These calculated values have been blurred a little, so none is exact

We ran approximate HSE06 on Nb substituting for Hf beside C at an O site in monoclinic HfO2 (P21/c) and found that its transition level below conduction band (+2/-1) is 3.04 eV.